# Learned estimates of DFT results for known or invented materials

Potassium vacancy diffusion in KWO11N3 (C2/c) (ion charge: 1, path: the easiest) was studied in ML-r2SCAN on a learned potential's paths, where its E_m equals 1.04 eV.
Nickel diffusing interstitially in Pt3NiZrSr3O12 (P21/c) (ion charge: 2, path: the easiest) was studied in ML-HSE06 on a learned potential's paths, where its E_m equals 1.22 eV.
Cesium diffusing interstitially in Hg5CsF11 (C2/m) (ion charge: 1, path: the easiest) was studied in ML-HSE06 on a learned potential's paths, where its E_m equals 0.37 eV.
Lithium vacancy diffusion in Tl2LiSbSe4 (I-4) (ion charge: 1, path: the easiest) was studied in ML-HSE06 on a learned potential's paths, where its E_m equals 0.54 eV.
Sulfur vacancy diffusion in Bi2S3 (bismuth sulfide) (Pnma) (ion charge: -2, path: the easiest) was studied in ML-r2SCAN+rVV10 on a learned potential's paths, where its E_m equals 0.62 eV.
Within ML-r2SCAN on a learned potential's paths, carbon vacancy diffusion in Ni2Ta4C (Fd-3m) (path: the easiest) is found to have an E_m of 3.88 eV.
Within ML-HSE06 on a learned potential's paths, vanadium vacancy diffusion in Cd3V2O8 (cadmium orthovanadate) (P21) (ion charge: 2, path: the easiest) is found to have an E_m of 1.83 eV.
Sulfur vacancy diffusion in PdYBaS3 (Cmcm) (path: the easiest) was studied in ML-r2SCAN on a learned potential's paths, where its E_m equals 0.94 eV.
Within ML-r2SCAN+U+rVV10 on a learned potential's paths, cobalt vacancy diffusion in InCoKCl6 (C2) (ion charge: 2, path: the easiest) is found to have an E_m of 1.03 eV.
Sodium vacancy diffusion in SnHgNa2Se4 (I-42m) (ion charge: 1, path: the easiest) was studied in ML-r2SCAN on a learned potential's paths, where its E_m equals 0.39 eV.
Sc migration by the vacancy mechanism in ScGaN2 (Pmc21) (charge: 3, path: the easiest) was studied in ML-HSE06 on a learned potential's paths, where its E_m equals 1.51 eV.
Within ML-HSE06 on a learned potential's paths, O migration by the vacancy mechanism in V8O7 (Fm-3m) (charge: -2, path: the easiest) is found to have an E_m of 2.08 eV.
Oxygen vacancy diffusion in Os2NiSr3O9 (P-3m1) (ion charge: -2, path: the easiest) was studied in ML-r2SCAN+U on a learned potential's paths, where its E_m equals 1.38 eV.
Within ML-HSE06 on a learned potential's paths, scandium diffusing interstitially in Be3Sc3LaN6 (P-1) (ion charge: 3, path: the easiest) is found to have an E_m of 1.45 eV.
Within ML-HSE06 on a learned potential's paths, barium vacancy diffusion in UBaCsO4 (I4mm) (ion charge: 2, path: the easiest) is found to have an E_m of 1.69 eV.
Barium diffusing interstitially in Bi2Sr2Ba2O (I4/mmm) (ion charge: 2, path: the easiest) was studied in ML-r2SCAN+rVV10 on a learned potential's paths, where its E_m equals 0.91 eV.
Oxygen diffusing interstitially in Ti6C3O2 (C2/m) (path: the easiest) was studied in ML-r2SCAN on a learned potential's paths, where its E_m equals 2.35 eV.
Ga migration by the vacancy mechanism in Ga2CoC2O7 (P-421m) (charge: 2, path: the easiest) was studied in ML-r2SCAN+U on a learned potential's paths, where its E_m equals 1.36 eV.
Lanthanum vacancy diffusion in Bi3La5 (P63/mcm) (path: the easiest) was studied in ML-r2SCAN+rVV10 on a learned potential's paths, where its E_m equals 0.95 eV.
Within ML-HSE06 on a learned potential's paths, strontium vacancy diffusion in Nb4SrO11 (P6322) (ion charge: 2, path: the easiest) is found to have an E_m of 2.08 eV.
Within ML-r2SCAN on a learned potential's paths, S migration by the vacancy mechanism in Y6Se3S2 (C2/m) (path: the easiest) is found to have an E_m of 2.62 eV.
Cadmium vacancy diffusion in CdTc2O8 (cadmium pertechnetate) (P-3m1) (ion charge: 2, path: the easiest) was studied in ML-r2SCAN+U on a learned potential's paths, where its E_m equals 1.53 eV.
Within ML-r2SCAN+rVV10 on a learned potential's paths, tellurium vacancy diffusion in Ba5Te6 (C2/m) (path: the easiest) is found to have an E_m of 1.06 eV.
Within ML-r2SCAN on a learned potential's paths, iridium diffusing interstitially in IrCrV14 (Cmmm) (path: the easiest) is found to have an E_m of 0.97 eV.
Within ML-HSE06 on a learned potential's paths, oxygen vacancy diffusion in ScAlO3 (scandium aluminate) (Pnma) (ion charge: -2, path: the easiest) is found to have an E_m of 0.80 eV.
Sc migration by the vacancy mechanism in ScSb3O9 (P21/m) (charge: 3, path: the easiest) was studied in ML-r2SCAN on a learned potential's paths, where its E_m equals 3.33 eV.
Ge migration by the interstitial mechanism in GeS2 (P21/c) (charge: 3, path: the easiest) was studied in ML-r2SCAN on a learned potential's paths, where its E_m equals 0.73 eV.
Within ML-r2SCAN on a learned potential's paths, strontium vacancy diffusion in SrC2 (strontium carbide) (I4/mmm) (path: the easiest) is found to have an E_m of 0.89 eV.
Barium vacancy diffusion in Ta4Ba5O15 (P42/mnm) (ion charge: 2, path: the easiest) was studied in ML-r2SCAN on a learned potential's paths, where its E_m equals 1.23 eV.
Within ML-r2SCAN on a learned potential's paths, oxygen vacancy diffusion in PaTh4Bi3O15 (R3m) (ion charge: 1, path: the easiest) is found to have an E_m of 0.68 eV.
Within ML-r2SCAN on a learned potential's paths, magnesium diffusing interstitially in MgSiN2 (magnesium silicon nitride) (Pna21) (ion charge: 2, path: the easiest) is found to have an E_m of 0.47 eV.
Within ML-r2SCAN on a learned potential's paths, germanium diffusing interstitially in GeTa2O6 (C2/c) (ion charge: 2, path: the easiest) is found to have an E_m of 0.80 eV.